1. Ta2Ir2InSb (I-42d): ML-r2SCAN + spin-orbit coupling conduction-band spin splitting Δc 0.0 meV
2. Hf2AuRh5 (Pbam): ML-r²SCAN estimated Eg (with SOC) 0.00 eV
3. Y10Si6BIr7 (Im-3m): ML-r²SCAN spin polarization at EF 5 %
4. Dy7YH8Se8 (P-1): ML-r2SCAN+rVV10 shifted to the HSE06 gap zero-frequency electronic birefringence Δn(0) 0.035
5. Ca4Ni9O17 (P1): ML-r2SCAN+U maximum magnetic moment on an individual atom 1.65 Bohr magnetons
6. LaSb4 (R-3): ML-r²SCAN fraction of daylight transmitted by a 10-nm-thick film 18.1 %
7. HfCoNiAl (F-43m): ML-r²SCAN R at λ = 550 nm 48.9 %
8. AlV8 (I4/mmm): ML-r²SCAN net spin moment 0.001 μB per atom